Estimates, from a fitted model

For each compound: ML-estimated band gap [eV]; ML-estimated Debye temperature θ_D [K]; ML-estimated linear coefficient of thermal expansion [10⁻⁶ K⁻¹]
NiGe2I2Br8: 2.21 126 26.8
BaSn0.8Fe0.2O3: 2.72 447 9.7
CaIn2Se4: 2.16 200 13.7
Mo0.9Ga0.1S2: 1.44 316 8.6
Cs0.96K0.04Tl0.9Cl3: 2.47 135 30.7
Y2HgSe4 (I-4): 1.45 186 8.8
Li2In2Ge0.95Si0.05S6: 3.43 270 10.4
CuBiSe0.27S0.73O: 0.97 267 16.2
CaTi2(PO5)2: 3.32 596 7.4
BaCu2Ge0.4Sn0.6Se4: 1.61 223 12.6
CsTl0.8232K0.0168Cl3: 2.57 133 31.7
RbNbGe2O7: 4.09 379 7.2
SrTa0.04Nb1.96V2O11: 2.08 395 5.4
Pb0.77Ba0.23S: 1.44 197 18.5
HgSiSe3: 1.90 171 13.0
CuInS0.2Se1.8: 0.98 226 8.8
Cs2TaNb2Hg2N7: 1.97 264 10.0
K0.5Ge0.99Sn0.01Pb1.75Se4: 1.38 157 18.4
Rb4Cu0.95Ni0.05Ru2O7: 0.98 240 19.2
SmCr2IO9: 2.09 302 13.3
Tl3Zn2PbI4Br5: 2.80 111 26.5
Si2O3: 5.61 478 12.2
Y0.94Sc0.06O0.7H1.6: 2.98 479 12.4
CsNdSe2: 2.95 199 16.2